# Predictions of a model fitted to DFT for materials that may not exist (not first-principles results)

Mn2In2FeRhO9 in R3, rhombohedral by ML-PBE0 -> estimated VBM–CBM gap 2.46 eV
gallium(II) sulfide monolayer contacted by lead(111) by ML-r2SCAN+rVV10 with HSE06 band edges (remark: this method failed a lab check) -> n-type SBH 0.45 eV
Mn2Pd5Ni in Pbam, orthorhombic, (041) surface by ML-r2SCAN -> surface energy σ 1.63 J/m²
Bi5P3Se3 in R3, rhombohedral by ML-r2SCAN -> total (electronic + ionic) dielectric constant 67